Neural-network predictions for materials that may not exist.

With ML-r²SCAN, we obtain for a dilute Ca solute in Cr (Pm-3n) a heat of solution from its element of 4.52 eV.
With ML-r2SCAN with HSE06 band edges, we obtain for O on Al's site in EuAcAl3O7 (P21) (remark: further charges may be stable) a transition level above valence band (+1/0) of 0.47 eV.
Calculations on Bi$_{3}$AlO$_{6}$ (010) (P1, #1) (from the bulk band edges) with ML-r²SCAN yield an ionization potential of 5.65 eV.
With ML-r²SCAN, we obtain for Ba$_{10}$Mg$_{3}$ZnO$_{14}$ (Pmmn, #59) a shear modulus of 37.4 GPa.
With ML-HSE06 with spin–orbit coupling, we obtain for the InAs/Al$_{0.9375}$In$_{0.0625}$Sb interface on a (001) In$_{0.125}$Al$_{0.875}$Sb substrate (remark: this method failed a lab check) an electron barrier from the first layer into the second of 1.49 eV.
With ML-r2SCAN+rVV10 with HSE06 band edges, we obtain for the Ru(0001)/single-layer MoS$_{2}$ junction (remark: this method failed a lab check) an electron barrier of 0.74 eV.
Calculations on Ti$_{3}$Se (0001) (P6$_{2}$22, #180) with ML-r²SCAN yield a surface energy of 1.51 J/m².
Calculations on CaBeBCN (P$\bar{1}$, #2) with ML-HSE yield an electronic permittivity of 6.20.
With ML-r2SCAN+rVV10, we obtain for bilayer NbFeTe3 (remark: this method failed a lab check) a work of separation of 0.336 J/m².
With ML-r2SCAN+rVV10, we obtain for β-ThCl$_{4}$(100) on a cubic ZnS(110) substrate (remark: this method failed a lab check) a work of separation of 0.26 J/m².
With ML-r2SCAN+rVV10, we obtain for a-K$_{0.13}$C$_{0.69}$N$_{0.04}$H$_{0.14}$ (ρ = 2.111 g/cm³) (remark: a learned potential made the glass) a Young's modulus of 117 GPa.
Calculations on Rb$_{4}$Mg$_{2}$InTe$_{4}$S (P2, #3) with ML-r²SCAN yield a formation energy of -1.17 eV per atom.
With ML-r²SCAN, we obtain for the (010) surface of Pr2NBrCl2 (Ibam) (remark: 4f levels left out) an ionization potential of 6.40 eV.
Calculations on the $\mathrm{C_{As}}$ defect in MnAs$_{2}$Se$_{4}$ (C2/m, #12) with ML-DD-RSH-CAM (remark: further charges may be stable) yield a transition level above valence band (+1/0) of 0.21 eV.
With ML-r²SCAN, we obtain for SrCu$_{4}$Sb$_{8}$ (R3m, #160) an estimated band gap of 0.00 eV.
Calculations on the $\mathrm{Bi_{Sn}}$ defect in SrZnSnS$_{4}$ (Aea2, #41) with ML-r2SCAN+rVV10 with HSE06 band edges (remark: further charges may be stable) yield a transition level above valence band (+1/0) of 1.34 eV.
With ML-r2SCAN+rVV10 with HSE06 band edges, we obtain for trigonal PtS$_{2}$(0001) on a cubic SrS(100) substrate a valence offset (film less substrate) of -0.19 eV.
Calculations on the $\mathrm{V_{Si}}$ defect in SnGe$_{4}$Si$_{3}$ (P$\bar{4}$2$_{1}$c, #114) with ML-r2SCAN with HSE06 band edges (remark: further charges may be stable) yield a transition level above valence band (0/-1) of 0.38 eV.
With ML-HSE, we obtain for the $\mathrm{Al_{Mg}}$ defect in MgCdO$_{2}$ (Cm, #8) (remark: further charges may be stable) a transition level above valence band (+1/0) of 2.37 eV.
Calculations on amorphous Al50Fe36Y14 oxide with ML-r²SCAN (remark: a learned potential made the glass) yield a static dielectric constant of 12.3.
With ML-HSE, we obtain for YNiRhCu (F-43m) an estimated band gap of 0.00 eV.
Calculations on SrAl$_{2}$InC$_{4}$ (101) (Cm, #8) with ML-r²SCAN yield a surface energy of 0.95 J/m².
With ML-r²SCAN, we obtain for NbGa$_{2}$PdPt$_{6}$W$_{4}$ (P$\bar{3}$1m, #162) a formation energy of -0.36 eV per atom.
With ML-r2SCAN with HSE06's shift, we obtain for a-Sc$_{0.87}$P$_{0.13}$O$_{1.63}$ (remark: a learned potential made the glass; this method failed a lab check) an estimated Tauc gap of 5.53 eV.
With ML-HSE, we obtain for Na2ThBr6 (C2/c) an estimated band gap of 4.84 eV.
With ML-r2SCAN+rVV10, we obtain for a-Nb$_{0.06}$Se$_{0.53}$S$_{0.41}$ (remark: a learned potential made the glass) a density of 3.41 g/cm³.
Calculations on NaGe3TaO9 (Cm) with ML-r²SCAN yield a mean electron effective mass of 0.68 electron masses.
With ML-HSE06 with spin–orbit coupling, we obtain for the AlSb/InAs$_{0.0625}$P$_{0.625}$Sb$_{0.3125}$ interface on a (001) InAs substrate (remark: this method failed a lab check) a hole barrier from the first layer into the second of 0.09 eV.
With ML-HSE06 with spin–orbit coupling, we obtain for MgSe0.9375Te0.0625/In0.25Al0.75As0.625Sb0.375 on InP(001) (remark: this method failed a lab check) a hole barrier from the first layer into the second of -1.72 eV.
Calculations on the NbC(100)/single-layer PdSe$_{2}$ junction with ML-r2SCAN+rVV10 yield a unrelaxed work of separation of 1.24 J/m².
Calculations on amorphous Ni52B32Si16 with ML-r²SCAN (remark: a learned potential made the glass; the modulus is about 15% above a fully relaxed glass's) yield a Young's modulus of 170 GPa.
With ML-r2SCAN+U, we obtain for CsKMnF$_{6}$ (F$\bar{4}$3m, #216) an estimated band gap of 4.06 eV.